Ni₃Fe₂Rh₃ (space group C2/m) was studied in ML-r2SCAN, where its plasma energy equals 4.54 eV.

Ta₄LaTe₆ (space group Cmcm) was studied in ML-HSE06, where its predicted E_g equals 0.00 eV.

Within ML-r2SCAN, an amorphous SiO₂/HfO₂ stack with an oxide layer whose cations are 75% tungsten and 25% tin (remark: a learned potential made the glass; this method failed a lab check; the HfO2 is largely crystalline) is found to have a shift in threshold voltage of -0.245 V.

One boron and one cobalt atom with their lattice sites swapped in Ni₃Co₅B₄ (space group Imm2) (charge: 0) was studied in ML-r2SCAN, where its antisite pair formation energy (nearby sites) equals 2.28 eV.

Within ML-HSE06, ordered Ca₄Sb₂.₅P₀.₅ (space group I4̄) is found to have a predicted E_g of 0.00 eV.

F-43m ZnSe(100) on Fm-3m TaN(100), fit 2 was studied in ML-r²SCAN+rVV10 (remark: this method failed a lab check), where its work of separation W_sep equals 1.05 J/m2.

Within ML-r2SCAN, Si6As8Se3 (space group Pmmn) is found to have a hole effective mass of 0.72 m_e.

Within ML-r2SCAN, PtSnMgSr₄Ba (space group P4/nmm) is found to have a plasma energy of 1.96 eV.

Y₂SrSe₄ (space group P2/m) was studied in ML-r²SCAN+rVV10, where its bulk modulus equals 46.2 GPa.

Within ML-r²SCAN with HSE06 band edges, Ti2Pd3 on CdSe(10-10) (remark: this method failed a lab check) is found to have a Schottky barrier to the conduction band of -0.13 eV.

Within ML-r²SCAN+rVV10, Pt₃Sn(111) on top of HfN(110) (remark: this method failed a lab check) is found to have a work of separation W_sep of 3.67 J/m2.

Bi₁₂Fe₂B₇O₂₆ (space group P4̄m2) was studied in ML-r²SCAN+rVV10, where its bulk modulus equals 78 GPa.

C on O's site in Sr2ZnPdO5 (space group Cmc21) was studied in ML-r²SCAN with HSE06 band edges (remark: further charges may be stable), where its transition level ε(+/0) measured from the VBM equals 1.11 eV.

Within ML-PBEsol, ZnSnSi₂ (space group P4/nmm) is found to have a resistivity ρ at 300 K of 16.2 micro-ohm cm.

TaMoN deposited on AlN(0001̄) was studied in ML-r²SCAN with HSE06 band edges (remark: this method failed a lab check), where its Schottky barrier to the conduction band equals 2.26 eV.

amorphous Al₀.₈₅La₀.₁₅O₀.₈₇₉N₀.₄₁₄ was studied in ML-r2SCAN (remark: a learned potential made the glass), where its ε(0) equals 12.2.

Within ML-HSE06, SbV₃O₆ (space group P2₁3) is found to have a predicted E_g of 1.92 eV.

Within ML-r2SCAN, one arsenic and one gallium atom with their lattice sites swapped in ordered GaAs₀.₅P₀.₅ (space group R3m) (charge: 0) is found to have an antisite pair formation energy (nearby sites) of 2.77 eV.

amorphous 91.9MgO–8.1Y₂O₃ (mol%) was studied in ML-r2SCAN (remark: a learned potential made the glass), where its predicted band gap (tail states included) equals 3.46 eV.

Within an ML model of a learned potential, amorphous 44.9Sc₂O₃–55.1SiO₂ (mol%) is found to have a mass density of 3.23 g/cc.

In0.0625Al0.625Ga0.3125As0.8125P0.1875/Al0.4375Ga0.5625As0.75P0.25 on In0.25Al0.75As(001) was studied in ML-HSE06 with spin–orbit coupling (remark: this method failed a lab check), where its valence band step from Al₀.₄₃₇₅Ga₀.₅₆₂₅As₀.₇₅P₀.₂₅ to In₀.₀₆₂₅Al₀.₆₂₅Ga₀.₃₁₂₅As₀.₈₁₂₅P₀.₁₈₇₅ equals -0.12 eV.

InAs/Zn0.9375Cd0.0625Te on InAs(110) was studied in ML-HSE06 with spin–orbit coupling (remark: this method failed a lab check), where its valence band step from Zn₀.₉₃₇₅Cd₀.₀₆₂₅Te to InAs equals 0.10 eV.

The neutral sulfur vacancy in Cu₈Al₆Ge₄S₉ (space group C2) (in the sulfur-rich limit) was studied in ML-r²SCAN+rVV10, where its defect formation enthalpy ΔH_f equals 3.26 eV.

Within ML-HSE06, C₂₃H₂₂O₅ (space group P1) is found to have a high-frequency dielectric constant of 2.74.